Surrogate-model predictions

| Compound | Theory | Remark | Separation work [J/m^2] |
|---|---|---|---|
| cubic HoTl(110)/tetragonal Sr₃Ti₂O₇(001) junction | ML-r2SCAN+rVV10 | this method failed a lab check: work of separation | 1.28 |
| orthorhombic Pd₃Te₂(010)/cubic KZnF₃(110) junction | ML-r2SCAN+rVV10 | this method failed a lab check: work of separation | 0.53 |
| Pm-3m ScPt(110) on P6422 TaSi2(0001) | ML-r2SCAN+rVV10 | - | 3.24 |
| Pmmn CuTe(001) on P63mc ZnS(0001)A | ML-r2SCAN+rVV10 | this method failed a lab check: work of separation | 0.21 |